# Neural-network predictions (not simulated directly)

melt-quenched amorphous Hf38Si31Se31 (at.%) / ML-r2SCAN+rVV10 (remark: a learned potential made the glass) / formation energy per atom (E_form) -0.80 eV per atom
SiGe (Ge fraction 0.5625)/AlGaAs (Al fraction 0.3125), pseudomorphic on Si0.75Ge0.25(001) / ML-HSE06+SOC (remark: this method failed a lab check) / valence band discontinuity ΔE_v (positive if higher in Si0.4375Ge0.5625) 0.28 eV
KB3H8 in P21/m / ML-r2SCAN (remark: without LO-TO splitting) / top zone-centre optical mode 2619 cm-1
Ba2PtZrO6 in Fm-3m, O-site vacancy / an ML model of the study of a defect (r2SCAN+rVV10, against HSE06's band edges) (remark: further charges may be stable) / defect formation energy for a midgap Fermi level, minimized over the allowed atomic chemical potentials 2.19 eV
K3TlAl2O6 in C2/m / ML-r2SCAN / electron effective mass 0.53 m₀
La3FeAlS7 in P63 / ML-r2SCAN / average linear thermal expansivity at T = 300 K 11.8 ×10⁻⁶ K⁻¹
Cr2ZnGe in C2/m / ML-r2SCAN / estimated energy band gap 0.00 eV
Nd2VTe5 in P-3m1 / ML-r2SCAN+rVV10 / ΔE_f -1.17 eV per atom